Machine-learning estimates, not calculations

* chrome carbide (001) grown on CaAg (001): surrogate r²SCAN+rVV10 work of separation 2.27 J/m²